Surrogate-model predictions

ML-estimated HSE06 hybrid DFT predicts that Cd on W's site next to F on S's site in 2H-WS2 [P63/mmc] has a binding energy of the complex for neutral pair from neutral constituents (positive means attraction) of 2.11 eV.

ML-predicted HSE06 hybrid DFT predicts that a Nb_Ga-Mg_Ga pair in zincblende gallium monoarsenide [F-43m, No. 216] has a binding energy of the complex for neutral pair from neutral constituents (positive means attraction) of 1.06 eV.

ML-estimated HSE06 hybrid DFT predicts that a N_i-Be_Ga pair in β-gallium sesquioxide has a binding energy of the complex for Be_Ga (q = -1) + N_i (q = -1) -> (Be_Ga-N_i) (q = -2) (positive means attraction) of -0.16 eV.

ML-HSE06 hybrid DFT predicts that a Ge_i-Cl_i pair in germanium-I has a binding energy of the complex for Cl_i (q = 0) + Ge_i (q = 0) -> (Cl_i-Ge_i) (q = 0) (positive means attraction) of 1.01 eV.

surrogate HSE06 hybrid DFT gives a Sr_In-Be_In pair in bixbyite diindium trioxide [Ia-3, No. 206] a binding energy of the complex for Be_In (q = +1) + Sr_In (q = 0) -> (Be_In-Sr_In) (q = +1) (positive means attraction) of 1.44 eV.

estimated HSE06 hybrid DFT gives Sr on Hf's site next to interstitial Co in HfZrO4 [Pc] (an ordered alloy) a binding energy of the complex for Sr_Hf (q = -2) + Co_i (q = -1) -> (Sr_Hf-Co_i) (q = -3) (positive means attraction) of 0.17 eV.

ML-predicted HSE06 hybrid DFT predicts that a Sr_Ca-Sc_Ca pair in cubic CaF2 (calcium difluoride) [Fm-3m, No. 225] has a binding energy of the complex for Sc_Ca (q = +1) + Sr_Ca (q = +1) -> (Sc_Ca-Sr_Ca) (q = +2) (positive means attraction) of -0.11 eV.

ML-predicted HSE06 hybrid DFT gives Ca on Si's site next to interstitial Na in Si2N2O [Cmc21] a binding energy of the complex for Ca_Si (q = 0) + Na_i (q = +1) -> (Ca_Si-Na_i) (q = +1) (positive means attraction) of 0.94 eV.

ML-HSE06 hybrid DFT predicts that F on N's site next to Sb on Ga's site in wurtzite GaN [P63mc] has a binding energy of the complex for Fermi energy at the conduction band edge (positive means attraction) of 1.75 eV.

ML-HSE06 hybrid DFT predicts that Al on B's site next to Re on B's site in BN [F-43m] has a binding energy of the complex for Al_B (q = 0) + Re_B (q = +2) -> (Al_B-Re_B) (q = +2) (positive means attraction) of 0.03 eV.

ML-predicted HSE06 hybrid DFT gives a Ca_Ga-Be_Ga pair in zincblende gallium monophosphide a binding energy of the complex for Fermi energy at the valence band edge (positive means attraction) of 0.28 eV.

ML-predicted HSE06 hybrid DFT gives a W_Zr-Be_Zr pair in baddeleyite (zirconium(IV) oxide) a binding energy of the complex for Be_Zr (q = -2) + W_Zr (q = +2) -> (Be_Zr-W_Zr) (q = 0) (positive means attraction) of 1.27 eV.

ML-HSE06 hybrid DFT gives a Cr_i-v_O pair in cassiterite (tin(IV) oxide) a binding energy of the complex for v_O (q = 0) + Cr_i (q = +1) -> (v_O-Cr_i) (q = +1) (positive means attraction) of 1.21 eV.

ML-predicted HSE06 hybrid DFT gives Cl on C's site next to N on C's site in 4H-SiC [P63mc] a binding energy of the complex for Cl_C (q = -1) + N_C (q = +1) + e⁻ -> (Cl_C-N_C) (q = -1) (positive means attraction) of 0.82 eV.

ML-estimated HSE06 hybrid DFT predicts that a Fe_i-Cl_O pair in zircon-type hafnium(IV) silicate has a binding energy of the complex for Fermi energy at the valence band edge (positive means attraction) of -1.53 eV.

surrogate HSE06 hybrid DFT predicts that a Li_i-Cr_i pair in ferroelectric orthorhombic hafnium(IV) oxide has a binding energy of the complex for Cr_i (q = +3) + Li_i (q = +1) -> (Cr_i-Li_i) (q = +4) (positive means attraction) of -0.32 eV.

ML-predicted HSE06 hybrid DFT predicts that a Ge_La-Ca_La pair in hexagonal lanthanum sesquioxide has a binding energy of the complex for Ca_La (q = -1) + Ge_La (q = +1) -> (Ca_La-Ge_La) (q = 0) (positive means attraction) of 0.3 eV.

surrogate HSE06 hybrid DFT gives a Ti_Cu-C_O pair in cuprite (red copper oxide) a binding energy of the complex for Fermi energy at mid-gap (positive means attraction) of 1.16 eV.

ML-predicted HSE06 hybrid DFT predicts that Ga on O's site next to interstitial H in cubic Sc2O3 [Ia-3] has a binding energy of the complex for Ga_O (q = +3) + H_i (q = +1) -> (Ga_O-H_i) (q = +4) (positive means attraction) of -0.26 eV.

surrogate HSE06 hybrid DFT gives P on Si's site next to interstitial Mn in diamond cubic Si [Fd-3m] a binding energy of the complex for P_Si (q = +1) + Mn_i (q = 0) + e⁻ -> (P_Si-Mn_i) (q = 0) (positive means attraction) of 0.38 eV.

ML-HSE06 hybrid DFT predicts that a Mn_i-Fe_Al pair in sapphire (aluminum(III) oxide) has a binding energy of the complex for neutral pair from neutral constituents (positive means attraction) of 2.68 eV.

ML-HSE06 hybrid DFT gives a H_i-Sr_B pair in cubic boron monoarsenide a binding energy of the complex for Sr_B (q = 0) + H_i (q = 0) -> (Sr_B-H_i) (q = 0) (positive means attraction) of 1.43 eV.

ML-HSE06 hybrid DFT gives a C_i-Al_Ga pair in zincblende gallium(III) antimonide [F-43m, No. 216] a binding energy of the complex for Al_Ga (q = 0) + C_i (q = 0) -> (Al_Ga-C_i) (q = 0) (positive means attraction) of 0.37 eV.

estimated HSE06 hybrid DFT predicts that Si on N's site next to Y on Al's site in wurtzite AlN [P63mc] has a binding energy of the complex for neutral pair from neutral constituents (positive means attraction) of 0.24 eV.

surrogate HSE06 hybrid DFT gives Ga on O's site next to W on Ti's site in anatase TiO2 [I41/amd] a binding energy of the complex for Ga_O (q = +5) + W_Ti (q = +2) -> (Ga_O-W_Ti) (q = +7) (positive means attraction) of -0.81 eV.

estimated HSE06 hybrid DFT predicts that a Mn_i-S_O pair in α-quartz germanium(IV) oxide has a binding energy of the complex for Fermi energy at the conduction band edge (positive means attraction) of 0.33 eV.

surrogate HSE06 hybrid DFT gives a Zn_Mo-O_S pair in 2H-moly disulfide [P6_3/mmc, No. 194] a binding energy of the complex for O_S (q = 0) + Zn_Mo (q = -2) -> (O_S-Zn_Mo) (q = -2) (positive means attraction) of 0.27 eV.

ML-HSE06 hybrid DFT gives a N_O-As_O pair in α-tin(II) oxide a binding energy of the complex for Fermi energy at the conduction band edge (positive means attraction) of -0.19 eV.

surrogate HSE06 hybrid DFT predicts that an I_O-I_O pair in zircon-type ZrSiO4 has a binding energy of the complex for neutral pair from neutral constituents (positive means attraction) of 1.52 eV.

ML-predicted HSE06 hybrid DFT gives a Sb_Si-Pt_Ge pair in zincblende SiGe [F-43m, No. 216] (an ordered alloy) a binding energy of the complex for Fermi energy at the conduction band edge (positive means attraction) of 0.97 eV.

surrogate HSE06 hybrid DFT predicts that a H_i-Ba_La pair in rhombohedral lanthanum aluminium oxide [R-3c, No. 167] has a binding energy of the complex for Fermi energy at the conduction band edge (positive means attraction) of -0.01 eV.

ML-estimated HSE06 hybrid DFT predicts that a Na_i-Li_Zn pair in monoclinic InGaZnO4 (indium gallium zinc oxide) [P2/m, No. 10] (an ordered alloy) has a binding energy of the complex for Li_Zn (q = -1) + Na_i (q = +1) -> (Li_Zn-Na_i) (q = 0) (positive means attraction) of 0.65 eV.